Ca12Mo3WO24 (space group No. 7); ML-DFT (r2SCAN); vibrational Helmholtz free energy at 1000 K: -226 meV atom⁻¹
NaLiPbO3 (space group Cmmm); ML-DFT (r2SCAN); vibrational Helmholtz free energy at 1000 K: -259 meV atom⁻¹
CuPtGaO4 (space group No. 74); ML-DFT (r2SCAN); vibrational Helmholtz free energy at 1000 K: -221 meV atom⁻¹
Ta3B2 (space group No. 127); ML-DFT (r2SCAN); vibrational Helmholtz free energy at 1000 K: -245 meV atom⁻¹